Neural-network predictions for real and hypothetical materials

When LuNaFr2I6 (space group Fm-3m) is calculated with ML-r2SCAN+rVV10, the mean lattice thermal conductivity with one isotope of each element at 300 K by the Boltzmann equation in r2SCAN is 0.38 W/(m K).
When rhodium trifluoride (space group R-3c) (300 K) is calculated with ML-r²SCAN, the isotopically pure lattice thermal conductivity is 27.8 W/(m K).
We ran ML-r2SCAN+rVV10 on Pt3P2Se6S2 (space group P-3m1) (300 K) and found that its isotopically pure lattice thermal conductivity is 2.23 W/(m K).
We ran ML-r²SCAN on Mg7TiAl6O18 (space group R-3) (300 K) and found that its isotopically pure lattice thermal conductivity is 13.4 W/(m K).
When Be7HgTe8 (space group P-42m) (temperature: 300) is calculated with ML-r²SCAN, the mean lattice thermal conductivity with one isotope of each element at 300 K by the Boltzmann equation in r2SCAN is 8.7 W/(m K).
When ErNi2ScO5 (space group Pbam) (at 300 K) is calculated with ML-r2SCAN+U, the isotopically pure lattice thermal conductivity is 5.3 W/(m K).
When Cs4SeCl2 (space group Cmmm) (at 300 K) is calculated with ML-r²SCAN, the isotopically pure lattice thermal conductivity is 0.55 W/(m K).
When Sn2GeOsS4 (space group P1) (300 K) is calculated with ML-r²SCAN, the isotopically pure lattice thermal conductivity is 9.1 W/(m K).
We ran ML-r²SCAN on RhInZn2Na2F12 (space group Cc) and found that its mean lattice thermal conductivity with one isotope of each element at 300 K by the Boltzmann equation in r2SCAN is 1.33 W/(m K).
When BiSn2K7Te8 (space group P21/c) (300 K) is calculated with ML-r2SCAN+rVV10, the isotopically pure lattice thermal conductivity is 0.310 W/(m K).
We ran ML-r²SCAN on InSc3MgAs4S (space group P1) (300 K) and found that its isotopically pure lattice thermal conductivity is 4.7 W/(m K).
We ran ML-r²SCAN on GeGa2S4 (space group P4/nnc) (300 K) and found that its isotopically pure lattice thermal conductivity is 2.42 W/(m K).
We ran ML-r²SCAN on SbO2 (space group Pna21) (at 300 K) and found that its isotopically pure lattice thermal conductivity is 6.0 W/(m K).
When CaSnLa2O6 (space group R-3m) (temperature: 300) is calculated with ML-r²SCAN, the mean lattice thermal conductivity with one isotope of each element at 300 K by the Boltzmann equation in r2SCAN is 2.81 W/(m K).
When BiSnZn2Cs4 (space group Cmcm) is calculated with ML-r2SCAN+rVV10, the mean lattice thermal conductivity with one isotope of each element at 300 K by the Boltzmann equation in r2SCAN is 0.38 W/(m K).
We ran ML-r²SCAN on ZrSrN2 (space group R-3m) and found that its mean lattice thermal conductivity with one isotope of each element at 300 K by the Boltzmann equation in r2SCAN is 5.3 W/(m K).
We ran ML-r2SCAN+rVV10 on YLiTe2 (space group P-421m) (at 300 K) and found that its isotopically pure lattice thermal conductivity is 2.52 W/(m K).
When CrCaGe3O7 (space group Cmme) (300 K) is calculated with ML-r2SCAN+U, the isotopically pure lattice thermal conductivity is 3.9 W/(m K).
We ran ML-r²SCAN on BaTi2Be2AlPO11 (space group P1) (at 300 K) and found that its isotopically pure lattice thermal conductivity is 3.9 W/(m K).
We ran ML-r2SCAN+U on InFeVP4O14 (space group P1) (300 K) and found that its isotopically pure lattice thermal conductivity is 2.89 W/(m K).
We ran ML-r2SCAN+rVV10 on Cu6As4S9 (space group P43212) and found that its mean lattice thermal conductivity with one isotope of each element at 300 K by the Boltzmann equation in r2SCAN is 2.24 W/(m K).
When Mg2ZnSeS2 (space group C2/c) (at 300 K) is calculated with ML-r2SCAN+rVV10, the isotopically pure lattice thermal conductivity is 5.7 W/(m K).
When BeMg4B6C7 (space group P-1) is calculated with ML-r²SCAN, the mean lattice thermal conductivity with one isotope of each element at 300 K by the Boltzmann equation in r2SCAN is 21.3 W/(m K).
We ran ML-r2SCAN+rVV10 on Sn3Li12BaPo (space group P213) (300 K) and found that its isotopically pure lattice thermal conductivity is 1.11 W/(m K).
We ran ML-r²SCAN on SnRhAgO4 (space group Imma) and found that its mean lattice thermal conductivity with one isotope of each element at 300 K by the Boltzmann equation in r2SCAN is 4.1 W/(m K).
When ZnCa4O5 (space group R3m) is calculated with ML-r²SCAN, the mean lattice thermal conductivity with one isotope of each element at 300 K by the Boltzmann equation in r2SCAN is 6.0 W/(m K).
We ran ML-r2SCAN+rVV10 on Si2TeS2 (space group Cc) and found that its mean lattice thermal conductivity with one isotope of each element at 300 K by the Boltzmann equation in r2SCAN is 0.93 W/(m K).
When Rb2SiAs2PbO8 (space group Pc) (300 K) is calculated with ML-r²SCAN, the isotopically pure lattice thermal conductivity is 0.71 W/(m K).
When Ca4HfO6 (space group R-3c) is calculated with ML-r²SCAN, the mean lattice thermal conductivity with one isotope of each element at 300 K by the Boltzmann equation in r2SCAN is 2.13 W/(m K).
We ran ML-r2SCAN+rVV10 on Sr3SnS5 (space group Pnma) (at 300 K) and found that its isotopically pure lattice thermal conductivity is 0.96 W/(m K).
We ran ML-r²SCAN on MgNiS2 (space group I41/amd) (300 K) and found that its isotopically pure lattice thermal conductivity is 10.9 W/(m K).
We ran ML-r2SCAN+U on W2Mn2ScSr3O12 (space group P1) (300 K) and found that its isotopically pure lattice thermal conductivity is 3.05 W/(m K).